Estimates, from a fitted model

Each compound, then its ML-estimated fundamental band gap [electron volts]
CoCr<sub>1.9</sub>Ga<sub>0.1</sub>O<sub>4</sub> (cobalt chromium gallium oxide): 2.84
Mn<sub>0.03</sub>TePb<sub>0.97</sub>: 0.34
Ni<sub>3</sub>P<sub>2</sub>S<sub>8</sub>: 1.72
LiGaGe<sub>2</sub>Te<sub>6</sub>: 0.81
ErNb2Se4: 0.46
Ti<sub>10</sub>Mg<sub>13</sub>H<sub>12</sub>O<sub>34</sub>F<sub>10</sub>: 4.11
PbTiO<sub>2.68</sub>F<sub>0.32</sub>: 3.40
CdIn2GeSb4: 0.20